Surrogate-model predictions

compound & theory & remark & result \\
\hline
SrSn(010) covered by Ru(10$\bar{1}$1) & ML-estimated r2SCAN+rVV10 & - & work per unit area to separate the interface into two free surfaces 2.04 J m⁻² \\
AgTcO$_4$(112) covered by Ag(111) & ML-estimated r2SCAN+rVV10 & this method failed a lab check: work of separation & work per unit area to separate the interface into two free surfaces 0.83 J m⁻² \\
Nb$_2$Se$_3$(10$\bar{1}$) covered by Zr(10$\bar{1}$0) & ML-estimated r2SCAN+rVV10 & - & work per unit area to separate the interface into two free surfaces 2.3 J m⁻² \\
C2/m CoGe(001) on Fm-3m YSe(100) & ML-estimated r2SCAN+rVV10 & - & work per unit area to separate the interface into two free surfaces 2.48 J m⁻² \\
Au(001) on HfC(110) (rock salt structure) & ML-estimated r2SCAN+rVV10 & this method has passed no lab check, and failed one on pairs that react & reversible work per unit area to separate the interface into two free surfaces 3.14 J m⁻² \\
interface between Ce(001) and O-ended PtCoO$_2$(0001) & ML-estimated r2SCAN+rVV10 & this method has passed no lab check, and failed one on pairs that react & reversible work per unit area to separate the interface into two free surfaces 5.24 J m⁻² \\
cubic ZnS(111)A covered by Sb(0001) & ML-estimated r2SCAN+rVV10 & this method failed a lab check: work of separation & work per unit area to separate the interface into two free surfaces 0.35 J m⁻² \\
HoTl(100) covered by Nb(110) & ML-estimated r2SCAN+rVV10 & - & work per unit area to separate the interface into two free surfaces 3.08 J m⁻² \\